Calculated results with some random noise added

monoclinic HfO2 (space group P21/c), Sr on Hf's site next to interstitial Li; approximate HSE06 (remark: at or just beyond a band edge in HSE06); ε(2-/-) − E$_{v}$: 5.98 eV
monoclinic ZrO2 (space group P21/c), Al on Zr's site next to Si on Zr's site; approximate HSE06 (remark: the host may rearrange around Al_Zr–Si_Zr(+1); the host may rearrange around Al_Zr–Si_Zr(+2)); ε(+/2+) − E$_{v}$: 0.39 eV